Machine-learning estimates, not calculations

film of hexagonal hafnium (0001) on cubic Laves phase HfMo<sub>2</sub> (111); estimated r²SCAN+rVV10; work of separation: 5.99 J/m²